# A fitted model's guesses for known or invented materials (not simulated directly)

(101) TcAu2Tl5 surface (space group P4/nmm, tetragonal) / ML-r²SCAN / γ_surf 0.40 J/m2
(101) LiSr3Pd surface (space group Pnma, orthorhombic) / ML-r²SCAN / γ_surf 0.40 J/m2
Zr3UN6 (space group R-3), (12-32) surface / ML-r²SCAN / γ_surf 1.54 J/m2
(42-1) Ga16Sn7NbO32 surface (space group Cm, monoclinic) / ML-r²SCAN / γ_surf 0.67 J/m2
(0001) palladium diselenide surface (space group R-3m, rhombohedral) / ML-r2SCAN+D4 / γ_surf 0.19 J/m2
(110) MgNiF4 surface (space group Cmc21, orthorhombic) / ML-r²SCAN / γ_surf 0.74 J/m2
Tl2Te2 (space group P-62m), (11-20) surface / ML-r2SCAN+rVV10 / γ_surf 0.31 J/m2
V2O(AsO4) (space group I41/amd, tetragonal), (001) slab / ML-r²SCAN / γ_surf 0.81 J/m2